ML-DFT-r2SCAN predicts that Na2 O4 Zn1 [Fd-3m] (remark: without LO-TO splitting) has a highest zone-center phonon frequency of 810 cm-1.

ML-DFT-r2SCAN gives BaSr5O12 [P63] (remark: without LO-TO splitting) a highest zone-center phonon frequency of 942 cm-1.

ML-DFT-HSE06 predicts that C3 Ge1 O12 Zn8 [P4/nmm] (remark: without LO-TO splitting) has a highest zone-center phonon frequency of 1717 cm-1.

ML-r2SCANh predicts that Ba1 K1 O6 W1 Y1 [P4/nmm] (remark: without LO-TO splitting) has a highest zone-center phonon frequency of 876 cm-1.

ML-r2SCAN+U predicts that Ba2FeTeO6 [I4/mmm] (remark: without LO-TO splitting) has a highest zone-center phonon frequency of 694 cm-1.

ML-DFT-r2SCAN gives Ca1 La2 Rh9 [R-3m] (remark: without LO-TO splitting) a highest zone-center phonon frequency of 257 cm-1.

ML-DFT-HSE06 predicts that Ag1 O8 S2 Tl1 [C2/m] (remark: without LO-TO splitting) has a highest zone-center phonon frequency of 1280 cm-1.

ML-r2SCAN+rVV10 gives B5As3Se3 [Pmm2] (remark: without LO-TO splitting) a highest zone-center phonon frequency of 780 cm-1.

ML-DFT-r2SCAN predicts that Hf1 O7 Si1 Y2 [P-1] (remark: without LO-TO splitting) has a highest zone-center phonon frequency of 958 cm-1.

ML-DFT-r2SCAN gives K1 Mg4 O12 P3 [P-1] (remark: without LO-TO splitting) a highest zone-center phonon frequency of 1176 cm-1.

ML-PBEsol+U predicts that CuMg3O8 [Cm] (remark: without LO-TO splitting) has a highest zone-center phonon frequency of 1077 cm-1.

ML-r2SCAN+U gives Na2SrCoV2O8 [P-3] (remark: without LO-TO splitting) a highest zone-center phonon frequency of 923 cm-1.

ML-DFT-r2SCAN predicts that Ag1 Cr1 S2 Se2 Sn1 [Imm2] (remark: without LO-TO splitting) has a highest zone-center phonon frequency of 330 cm-1.

ML-DFT-r2SCAN gives Be2 N4 Nb1 Sc1 [P-4] (remark: without LO-TO splitting) a highest zone-center phonon frequency of 859 cm-1.

ML-r2SCAN+rVV10 predicts that Mg1 Te4 Zn3 [I-42m] (remark: without LO-TO splitting) has a highest zone-center phonon frequency of 263 cm-1.

ML-r2SCAN+U gives Fe1 Na1 O4 Sn1 [P2_1/c] (remark: without LO-TO splitting) a highest zone-center phonon frequency of 703 cm-1.

ML-r2SCAN+rVV10 predicts that Ag7 Ga8 Se14 Te3 Y1 [P-1] (remark: without LO-TO splitting) has a highest zone-center phonon frequency of 267 cm-1.

ML-r2SCAN+rVV10 predicts that Hf3 Ni1 S6 [Pnc2] (remark: without LO-TO splitting) has a highest zone-center phonon frequency of 384 cm-1.

ML-DFT-r2SCAN gives Ga3 Si1 Y2 [Pmm2] (remark: without LO-TO splitting) a highest zone-center phonon frequency of 374 cm-1.

ML-DFT-r2SCAN predicts that La6WO12 [C2/c] (remark: without LO-TO splitting) has a highest zone-center phonon frequency of 758 cm-1.

ML-r2SCAN+U gives magnesium tungsten oxide (MgWO4) [Cmcm] (remark: without LO-TO splitting) a highest zone-center phonon frequency of 1000 cm-1.

ML-DFT-r2SCAN gives Al8 Fe4 Y1 [I4/mmm] (remark: without LO-TO splitting) a highest zone-center phonon frequency of 389 cm-1.

ML-DFT-r2SCAN gives La7Ta3W4O30 [P-1] (remark: without LO-TO splitting) a highest zone-center phonon frequency of 916 cm-1.

ML-DFT-r2SCAN gives AcYMg2O4F2 [P4mm] (remark: without LO-TO splitting) a highest zone-center phonon frequency of 649 cm-1.